Estimated by a model fitted to DFT

Crystal & Symmetry & Case & Functional & Remark & Result \\
\hline
3C-silicon carbide & F-43m & Sc substitutional on C adjacent to a vanadium substitutional on Si & estimated hybrid DFT (HSE06) & shallow levels aren't counted & transition level below conduction band (0/-1) 0.06 eV \\
TiO2 & P42/mnm & interstitial Ru diffusion, rutile, charge +3 & ML-r2SCAN & - & migration barrier 2.04 eV \\
CuAu-type InGaAs2 & - & Zn occupying one Ga site and B at a site normally held by Ga side by side, an ordered alloy & surrogate HSE06 & - & binding energy (positive if they attract) (B_Ga(0) + Zn_Ga(-1) → B_Ga–Zn_Ga(-1)) 0 eV \\
wurtzite AlN & - & Si atom occupying an Al site next to a Cl atom at an interstitial site & ML-HSE06 & - & pair binding energy (Si_Al(+1) + Cl_i(+1) → Si_Al–Cl_i(+2)) -0.46 eV \\
beta-Si3N4 & P63/m & Zr_Si substitutional defect as a nearest neighbour of a single Na atom replacing Si & ML-estimated HSE06 & shallow levels aren't counted & transition level below conduction band (0/-1) 4.88 eV \\
rutile GeO2 & P42/mnm & one Ti atom in place of a host Ge atom directly beside Si at a site normally held by Ge & ML-predicted HSE06 & - & binding energy (positive if they attract) (Si_Ge(0) + Ti_Ge(0) → Si_Ge–Ti_Ge(0)) 0.03 eV \\
zinc-blende InP & - & Mg on In's site next to Sc on In's site & estimated HSE06 & - & binding energy associated with Mg_In(-1) + Sc_In(0) → Mg_In–Sc_In(-1) -0.02 eV \\
HfZrO4 & - & Fe interstitial, q = +3, ordered ferroelectric & ML-r2SCAN & - & activation energy for migration 2.51 eV \\
bixbyite In2O3 & Ia-3 & nearest-neighbour pair of the Nb_In substitutional defect and one Ca atom in place of a host In atom & surrogate HSE06 & - & fixed-charge binding energy for Ca_In(-1) + Nb_In(+2) → Ca_In–Nb_In(+1) 1.01 eV \\
wurtzite ZnO & - & V_Zn vacancy next to a F_i interstitial & ML-predicted HSE06 & - & binding energy (attraction positive) for v_Zn(+1) + F_i(0) → v_Zn–F_i(+1) 2.07 eV \\
bulk 2H-MoS2 & - & C_i-Na_i complex & ML-predicted HSE06 & shallow levels aren't counted & ε(+2/+1) above the valence band maximum 0.29 eV \\
rhombohedral LaAlO3 & - & nearest-neighbour pair of C occupying one Al site and Sb occupying one La site & ML-predicted HSE06 & - & charge-conserving binding energy for C_Al(+1) + Sb_La(0) → C_Al–Sb_La(+1) 0.97 eV \\
Sc2O3 & Ia-3 & interstitial Cu atom in charge state +1, bixbyite & estimated HSE06 & - & activation energy for migration 0.83 eV \\
alpha-quartz SiO2 & P3221 & single Cr interstitial as a nearest neighbour of As occupying one Si site & estimated HSE06 & shallow levels aren't counted & 0/-1 ionization level above the VBM 6.07 eV \\
monoclinic HfO2 & P21/c & Ag on Hf's site next to a vacancy of Hf & surrogate HSE06 & shallow levels aren't counted & ε(-6/-7) measured down from the conduction band edge 2.81 eV \\
β-Ga2O3 & - & substitutional P on the Ga sublattice diffusing with a Ga vacancy in the -1 charge state & ML-predicted HSE06 & - & long-range migration barrier 3.58 eV \\
ZrO2 & P42/nmc & mobile interstitial Cu in charge state 0, tetragonal & ML-predicted r2SCAN & - & hopping barrier for long-range diffusion 1.38 eV \\
wurtzite GaN & - & Ti_i^0 & ML-predicted r2SCAN & - & migration energy 1.92 eV \\
θ-Al2O3 & - & mobile interstitial S in charge state +2 & surrogate r2SCAN & - & energy barrier for diffusion (excluding formation) 0.78 eV \\
C & Fd-3m & Cu_i-H_i pair & ML-HSE06 & - & reaction energy gain for Cu_i(0) + H_i(0) → Cu_i–H_i(0) 2.52 eV \\
zircon (ZrSiO4) & - & O vacancy paired with interstitial Ni & ML-HSE06 & - & complex binding energy for total charge +4 -1.04 eV \\
zinc-blende ZnTe & - & O interstitial and Fe substituting for Zn side by side & estimated HSE06 & - & energy gain upon Fe_Zn(+1) + O_i(0) → Fe_Zn–O_i(+1) 0.19 eV \\
cubic GaAs & - & Cl_As-Sc_Ga complex & ML-predicted HSE06 & - & binding energy when E_F lies at mid-gap 0.38 eV \\
ZnSe & F-43m & Mn interstitial, q = 0, zinc-blende & estimated r2SCAN & - & migration barrier 0.47 eV \\